Machine-learning estimates for real and hypothetical materials

When Fm-3m LiBr(100) on F-43m CdTe(110) is calculated with ML-r2SCAN+rVV10, the interface dipole Δ is -0.13 eV.